Q: What does ML-r2SCAN+U+rVV10 give for Mn2K3I2Cl5 in I4/mmm, tetragonal?
A: The mh* is 2.9 m_0.

Task: estimate the ML-r2SCAN+rVV10 result for K2Ba3NaIn7As8 in R3m.
Answer: mh* 0.4 m_0

Task: estimate the ML-r2SCAN result for SbS5As in P2_12_12_1, orthorhombic.
Answer: mh* 2.5 m_0

Q: What does ML-r2SCAN give for Cr3Al2VS8 in R3m, rhombohedral?
A: The mh* is 4 m_0.